Compound & Method & Free energy of segregation to grain boundaries [eV] \\
\hline
Sn in Cu at 400 K & ML-r2SCAN meta-GGA & -0.6 \\
Cd in the Ni matrix (T = 500 K) & ML-r2SCAN meta-GGA & -0.7 \\
Zr solute in hcp Co at 800 K & ML-r2SCAN meta-GGA & -0.9 \\
Tl in the Mo matrix (T = 800 K) & ML-r2SCAN meta-GGA & -1.3 \\
P in the Ru matrix (T = 700 K) & ML-r2SCAN meta-GGA & -1.4 \\
Au in the Al matrix (T = 900 K) & ML-r2SCAN meta-GGA & -0.4 \\
Nb in the Al matrix (T = 900 K) & ML-r2SCAN meta-GGA & -0.4 \\
Mn in the Ag matrix (T = 550 K) & ML-r2SCAN meta-GGA & 0.0 \\
As in Mo at 650 K & ML-r2SCAN meta-GGA & -1.2 \\
Mo in Ru at 600 K & ML-r2SCAN meta-GGA & -0.2 \\
K in the Ru matrix (T = 900 K) & ML-r2SCAN meta-GGA & -1.7 \\
Cl in the Ta matrix (T = 400 K) & ML-r2SCAN meta-GGA & -1.9 \\
Mn in the Co matrix (T = 400 K) & ML-r2SCAN meta-GGA & -0.3 \\
Nb in the Ti matrix (T = 800 K) & ML-r2SCAN meta-GGA & -0.3 \\
Zr in the Ta matrix (T = 650 K) & ML-r2SCAN meta-GGA & -0.5 \\
In in the Pt matrix (T = 650 K) & ML-r2SCAN meta-GGA & -0.2 \\
Mg in the Ag matrix (T = 700 K) & ML-r2SCAN meta-GGA & -0.1 \\
Cd in the Pd matrix (T = 450 K) & ML-r2SCAN meta-GGA & -0.2 \\
Hg in the Al matrix (T = 400 K) & ML-r2SCAN meta-GGA & -0.5 \\
Pt in hcp Co at 400 K & ML-r2SCAN meta-GGA & -0.3 \\
La in Ta at 550 K & ML-r2SCAN meta-GGA & -1.4 \\
Ga in the Ru matrix (T = 600 K) & ML-r2SCAN meta-GGA & -0.5 \\
N in the Ni matrix (T = 600 K) & ML-r2SCAN meta-GGA & -0.9 \\
Hg in the Al matrix (T = 550 K) & ML-r2SCAN meta-GGA & -0.4 \\
Ca in the Al matrix (T = 650 K) & ML-r2SCAN meta-GGA & -1.1 \\
Bi in Ag at 700 K & ML-r2SCAN meta-GGA & -0.3 \\
Ta in the Rh matrix (T = 500 K) & ML-r2SCAN meta-GGA & -0.2 \\
F in the Cu matrix (T = 500 K) & ML-r2SCAN meta-GGA & -1.0 \\
N in the Pd matrix (T = 400 K) & ML-r2SCAN meta-GGA & -0.4 \\
Ir in the Pt matrix (T = 500 K) & ML-r2SCAN meta-GGA & 0.0 \\
Ge solute in hcp Co at 600 K & ML-r2SCAN meta-GGA & -0.3 \\
Tl in Ag at 900 K & ML-r2SCAN meta-GGA & -0.2 \\